Surrogate-model predictions

Sr(0001)/Ru(0001) / ML-r²SCAN+rVV10 / work of separation W_sep 2.52 J/m2
NdZn(110)/K2S(111) / ML-r²SCAN+rVV10 (remark: this method failed a lab check: work of separation) / work of separation W_sep 0.42 J/m2
MnTiO3(01-12)/K2Te(111) / ML-r²SCAN+rVV10 / work of separation W_sep 0.46 J/m2
Zr(0001)/ruthenium diboride-type RuB2(110) stack / ML-r²SCAN+rVV10 (remark: this method has passed no lab check, and failed one on pairs that react) / work of separation W_sep 5.11 J/m2
P-6m2 MoP(10-10) on P63/mmc MnTe(0001) / ML-r²SCAN+rVV10 (remark: this method failed a lab check: work of separation) / work of separation W_sep 0.59 J/m2
RhTe(10-11)/Ca2Si(001) / ML-r²SCAN+rVV10 (remark: this method failed a lab check: work of separation) / work of separation W_sep 1.82 J/m2
P63/mmc MoSe2(0001) on P3m1 CuScS2(11-20) / ML-r²SCAN+rVV10 / work of separation W_sep 0.41 J/m2
SiO2(101) (P4_12_12)/FeSe2(001) / ML-r²SCAN+rVV10 / work of separation W_sep 1.27 J/m2
R-3m PdCoO2(01-12) on P4/mbm Mo3B2(201) / ML-r²SCAN+rVV10 / work of separation W_sep 3.17 J/m2
IrSi(101)/B4C(010) / ML-r²SCAN+rVV10 (remark: this method failed a lab check: work of separation) / work of separation W_sep 3.1 J/m2
Al(001)/cubic perovskite-type KTaO3(110) stack / ML-r²SCAN+rVV10 (remark: this method failed a lab check: a work of adhesion's change between two substrates) / work of separation W_sep 1.12 J/m2
δ-NbN(100)/TiB(101) / ML-r²SCAN+rVV10 / work of separation W_sep 3.44 J/m2